## rubidium bismuth oxide (Rb₃BiO₃) in C2/m, No. 12
ML-DFT (r2SCAN) results
non-SOC r2SCAN band gap: 3.2 eV

## SrNd4Al4Hg3O16 in Pnma
ML-DFT (r2SCAN) results
remark: 4f levels left out
non-SOC r2SCAN band gap: 2.2 eV

## Rb₂Ti₄H₃F₂₁ in P-1, No. 2
ML-DFT (r2SCAN) results
non-SOC r2SCAN band gap: 5.1 eV

## (As₃N₅H₅Cl₄)(As₂O₂NCl₄) in P-1, No. 2
ML-DFT (r2SCAN) results
non-SOC r2SCAN band gap: 3.4 eV

## Cs₂LiCo(CN)₆ in Fm-3m, No. 225
ML-DFT (r2SCAN) results
non-SOC r2SCAN band gap: 5.4 eV

## cesium silver chloride (CsAg₂Cl₃) in Cmcm, No. 63
ML-DFT (r2SCAN) results
non-SOC r2SCAN band gap: 2.5 eV

## AlTaO4 in C2/m
ML-DFT (r2SCAN) results
non-SOC r2SCAN band gap: 4.6 eV

## rubidium cerium sulfide (Rb₂Ce₂S₅) in Cmce, No. 64
ML-DFT (r2SCAN) results
non-SOC r2SCAN band gap: 0.6 eV

## KCuPdS5 in P21/m
ML-DFT (r2SCAN) results
non-SOC r2SCAN band gap: 1.1 eV

## KSn₃SbTe₅ in R3m, No. 160
ML-DFT (r2SCAN) results
non-SOC r2SCAN band gap: 0.6 eV

## Si₁₁H₁₇IO₂ in P2₁, No. 4
ML-DFT (r2SCAN) results
non-SOC r2SCAN band gap: 3.3 eV

## tantalum platinum sulfide (Ta₂Pt₃S₈) in Pbam, No. 55
ML-DFT (r2SCAN) results
non-SOC r2SCAN band gap: 0.8 eV

## BiInO3 in Cmc21
ML-DFT (r2SCAN) results
non-SOC r2SCAN band gap: 3.0 eV

## barium platinate in Cmmm, No. 65
ML-DFT (r2SCAN) results
non-SOC r2SCAN band gap: 0.9 eV

## rubidium potassium silver telluride (RbKAg₂Te₂) in P4mm, No. 99
ML-DFT (r2SCAN) results
non-SOC r2SCAN band gap: 1.2 eV

## Ca6Sn2AsH in Fm-3m
ML-DFT (r2SCAN) results
non-SOC r2SCAN band gap: 0.6 eV

## C₃H₆O₂ in Pnma, No. 62
ML-DFT (r2SCAN) results
non-SOC r2SCAN band gap: 5.2 eV

## Mg₃GeO in Pm-3m, No. 221
ML-DFT (r2SCAN) results
non-SOC r2SCAN band gap: 0.4 eV

## LiInBr4 in P-42c
ML-DFT (r2SCAN) results
non-SOC r2SCAN band gap: 3.5 eV

## CsNa₃(SeO₃)₂ in P-3, No. 147
ML-DFT (r2SCAN) results
non-SOC r2SCAN band gap: 4.6 eV

## rubidium barium chloride (RbBaCl₃) in R3c, No. 161
ML-DFT (r2SCAN) results
non-SOC r2SCAN band gap: 5.8 eV

## LiSr2NaO4 in P4/mmm
ML-DFT (r2SCAN) results
non-SOC r2SCAN band gap: 2.3 eV

## KLi2SbCl6 in R3
ML-DFT (r2SCAN) results
non-SOC r2SCAN band gap: 3.9 eV

## C₁₈H₁₈V₂O₆ in P-1, No. 2
ML-DFT (r2SCAN) results
non-SOC r2SCAN band gap: 2.5 eV